Neural-network predictions for materials that may not exist:

Q: What does ML-HSE06 give for trigonal NiTi3Te6 (P-31c)?
A: The estimated band gap is 0.0 eV.

Task: estimate the ML-r2SCAN+rVV10 result for tetragonal Ba4Au3Sb8 (P-4m2).
Answer: Drude plasma energy ħΩ_p 3.9 eV

Q: What does ML-r2SCAN+rVV10 with HSE06 band edges give for the point defect O_{Bi} in monoclinic Ba9Be5Bi2Te10S (P21/c) (remark: further charges may be stable)?
A: The (+/0) donor level above the valence band is 0.9 eV.

Task: estimate the ML-r2SCAN+rVV10 result for 1L-SnSe2 supported on Ta2Se.
Answer: ideal work of separation (unrelaxed) 0.5 J m⁻²

Task: estimate the ML-r2SCAN+rVV10 result for the (0 1 0) orthorhombic SrSn2S3 surface (Pcca).
Answer: surface energy per unit area 0.3 J m⁻²

Task: estimate the ML-r²SCAN result for hexagonal Nb3Al3Pd2Au (P-6m2).
Answer: Drude plasma energy ħΩ_p 2.7 eV

Task: estimate the ML-r2SCAN+rVV10 result for monoclinic C6H12O4·H2O (C2).
Answer: electron effective mass m* 3 m0

Task: estimate the ML-r2SCAN+U result for BiMn2SbO6 (Pnma).
Answer: K0 118 GPa